These calculated values have been blurred a little, so none is exact

tetragonal ZrO2, Si atom at an interstitial site in charge state +4 / approximate r2SCAN (remark: The lowest form's or the saddle's largest moves, in the smaller cell and then in HSE06, add up to over 0.8 Å, so HSE06's value is less sure) / migration barrier (in all three dimensions): 2.44 eV
rutile GeO2, Cl in interstitial configuration in charge state +1 / approximate r2SCAN / rate-limiting migration barrier (along [0 0 1]): 1.31 eV
SiC [F-43m], interstitial nitrogen diffusion, 3C, charge 0, unpaired electrons: 1 / approximate r2SCAN / migration barrier (in all three dimensions): 2 eV
Ag [Fm-3m], Cu hopping via vacancies, fcc, on Ag's site, paired with a vacancy of Ag / approximate r2SCAN / kinetic barrier to long-range diffusion (in all three dimensions): 0.79 eV
rhombohedral LaAlO3, mobile interstitial Sb in the +1 charge state / approximate r2SCAN (remark: r2SCAN's barrier changed by -0.58 eV from the smaller supercell to the larger, so it may not be converged in the cell's size; The lowest form's or the saddle's largest moves, in the smaller cell and then in HSE06, add up to over 0.8 Å, so HSE06's value is less sure) / migration energy (in all three dimensions): 1.65 eV
zinc-blende BAs, vacancy-mediated Ga_B (V_B partner) in charge state -3 / approximate HSE06 (remark: The r2SCAN search in 216 sites also met a path whose top is at only about 3.4 eV) / long-range migration barrier (in all three dimensions): 3.72 eV
BN [P63/mmc], interstitially diffusing Pt, q = 0, hexagonal / approximate r2SCAN / migration barrier (within the (0 0 1) plane): 0.25 eV
α-Al2O3, Hf interstitial in charge state +4 / approximate r2SCAN (remark: 1 of the search's elastic bands or relaxations gave no result, which could hide a lower path) / migration barrier (in all three dimensions): 4.21 eV
HfO2 [Pca21], substitutional La on the Hf sublattice diffusing with a Hf vacancy, q = -5, polar orthorhombic / approximate r2SCAN (remark: The r2SCAN search in 96 sites also met a path whose top is at only about 2.7 eV) / migration barrier (within the (0 1 0) plane): 3.01 eV
ZnTe, interstitially diffusing Fe in the +1 charge state, zinc-blende, unpaired electrons: 3 / approximate r2SCAN (remark: The search reached its limit of time before it had tried every likely hop, so a lower path is likelier than usual) / hopping barrier for long-range diffusion (in all three dimensions): 0.34 eV
silicon, 0 state of Zn_int / approximate HSE06 / migration energy (in all three dimensions): 0.78 eV
Ti [P63/mmc], substitutional Pt on the Ti sublattice diffusing with a Ti vacancy, hcp / approximate r2SCAN / migration energy (within the (0 0 1) plane): 1.15 eV
ZnS, interstitial B atoms carrying total charge +3, zinc-blende / approximate r2SCAN / kinetic barrier to long-range diffusion (in all three dimensions): 0.97 eV
HfZrO4 [Pc], interstitial Fe with charge +3, ordered ferroelectric, unpaired electrons: 1 / approximate HSE06 (remark: If the spin changes on the way, to 3 unpaired electrons, the barrier in r2SCAN in the smaller cell could be as low as 2.37 eV; If the spin changes on the way, to 5 unpaired electrons, the barrier in r2SCAN could be as low as 2.23 eV; If the spin changes on the way, to 5 unpaired electrons, the barrier in HSE06 could be as low as 2.06 eV) / migration barrier (along [1 0 0]): 3.58 eV
Y2O3 [Ia-3], vacancy-mediated Ga_Y (V_Y partner) in charge state -3, bixbyite / approximate HSE06 / hopping barrier for long-range diffusion (in all three dimensions): 2.44 eV
α-quartz SiO2, K(i) [+1] / approximate r2SCAN / kinetic barrier to long-range diffusion (along [0 0 1]): 0.12 eV